Output of a DFT surrogate for real and hypothetical materials (not simulated directly).

* monoclinic Ba2Hf2U2TiO13 in P2/m, No. 10: ML-DFT-r2SCAN compression modulus 145 GPa
* hexagonal DyMn3B2 in P6/mmm, No. 191: ML-DFT-r2SCAN compression modulus 145 GPa
* tetragonal ordered S3In0.5Ga0.5 in I4/mmm, No. 139: ML-DFT-r2SCAN compression modulus 43.7 GPa
* monoclinic tin hypothiodiphosphate (Sn2P2S6) in C2/m, No. 12: ML-r2SCAN+rVV10 compression modulus 24.9 GPa
* trigonal Mg2HgTe3 in P3m1, No. 156: ML-r2SCAN+rVV10 compression modulus 40.3 GPa
* Ca2MgCu5Sn2 in R3: ML-DFT-r2SCAN compression modulus 67 GPa
* Ca6MgGe in P-3: ML-DFT-r2SCAN compression modulus 22.9 GPa
* cubic ordered HgSe0.875S0.125 in F-43m, No. 216: ML-DFT-r2SCAN compression modulus 50.3 GPa
* NaV2As2 in I4/mmm: ML-DFT-r2SCAN compression modulus 49.7 GPa
* rhombohedral Sn2ThO4 in R-3m, No. 166: ML-DFT-r2SCAN compression modulus 30.9 GPa
* hexagonal SrPt3GaB in P6/mmm, No. 191: ML-DFT-r2SCAN compression modulus 150 GPa
* MgCrRh4In2 in P4/mmm: ML-DFT-r2SCAN compression modulus 167 GPa
* tetragonal MgZrIn2Pt12 in P4/mmm, No. 123: ML-DFT-r2SCAN compression modulus 220 GPa
* cubic YAl3N4 in P-43m, No. 215: ML-DFT (LDA) compression modulus 182 GPa
* tetragonal FeHfIr2 in P4/mmm, No. 123: ML-DFT-r2SCAN compression modulus 236 GPa
* rhombohedral Ta2Cu2AgZn4Al in R-3m, No. 166: ML-r2SCAN+rVV10 compression modulus 153 GPa
* monoclinic TeSeCl in C2/m, No. 12: ML-DFT-r2SCAN compression modulus 14.3 GPa
* monoclinic Rb2PbPuS4 in P2/m, No. 10: ML-r2SCAN+rVV10 compression modulus 39.9 GPa
* tetragonal CsRb2In6 in P4/mmm, No. 123: ML-DFT-r2SCAN compression modulus 15.3 GPa
* tetragonal Sr2CuZn7 in P-4m2, No. 115: ML-DFT-r2SCAN compression modulus 57 GPa
* cubic NaBa3O3F in I-43m, No. 217: ML-DFT-PBEsol compression modulus 58 GPa
* trigonal Mg7Mn5O12 in P3m1, No. 156: ML-r2SCAN+U compression modulus 162 GPa
* tetragonal ScMo3N in P4/nmm, No. 129: ML-DFT-r2SCAN compression modulus 227 GPa
* cubic Cs2TlCu in Fm-3m, No. 225: ML-r2SCAN+rVV10 compression modulus 12.5 GPa
* orthorhombic SnGeAsS in Pmn21, No. 31: ML-r2SCAN+rVV10 compression modulus 38.9 GPa
* monoclinic SrCeLi2O4 in P2/m, No. 10: ML-r2SCAN+U compression modulus 83 GPa
* orthorhombic CaCdO2 in Pmmn, No. 59: ML-DFT-r2SCAN compression modulus 131 GPa
* orthorhombic RuNiN2 in Cmmm, No. 65: ML-DFT-r2SCAN compression modulus 248 GPa
* La2MgGa2Pt6 in Pmmn: ML-DFT-r2SCAN compression modulus 127 GPa
* orthorhombic Mn3TeS2 in Ibam, No. 72: ML-DFT-r2SCAN compression modulus 32.4 GPa
* monoclinic Ca2V2N3 in C2/m, No. 12: ML-DFT-r2SCAN compression modulus 119 GPa
* triclinic Ag2AuF8 in P-1, No. 2: ML-r2SCAN+rVV10 compression modulus 34.9 GPa